Estimated by a model fitted to DFT

{"formula": "monoclinic HfO2", "case": "Ag on Hf's site next to S on O's site", "xc": "ML-HSE06", "remark": "shallow levels aren't counted", "+3/+1 thermodynamic level (from VBM) [eV]": 1.62}
{"formula": "α-quartz SiO2", "case": "Si monovacancy and the F_i defect on neighbouring sites", "xc": "estimated HSE06", "remark": "shallow levels aren't counted", "-1/-3 charge-state transition energy above the VBM [eV]": 5.03}